Neither calculated nor measured, every value below is a machine-learned model's estimate of what the named method would find. Some random noise has been added.

The entry for the Fe_i defect at the boundary between Ge(111) and a film of Sn (remark: an idealized interface) records the surrogate r2SCAN segregation energy per dopant atom as about -3.0 eV.
The entry for polar orthorhombic HfO2 containing the V_O defect and W occupying one Hf site as nearest neighbours records the surrogate HSE06 pairing energy (isolated neutral defects minus neutral pair, positive if bound) as 2.1 eV.
As for Ba occupying one Zn site immediately neighbouring substitutional Ag on the Zn site in zinc-blende ZnS, the binding energy (neutral pair relative to its separate neutral parts, positive if bound) with surrogate HSE06 comes out at about 0.63 eV.
What does surrogate r2SCAN+rVV10 give for the work of separation (relaxed separated slabs minus the joined interface, per unit area, with the impurity on its preferred side) of the interface between Cr(110) and B-ended ScB2(11-21) (aluminium diboride structure) containing 9.5e14 Cr atoms per square centimetre (remark: this method has passed no lab check, and failed one on pairs that react)? about 4.1 J/m2.
If surrogate r2SCAN is used for one Zr atom in an interstitial position located at the Ge(001)/Zn (hcp) boundary (remark: an idealized interface), the resulting interface segregation energy is -2.5 eV.
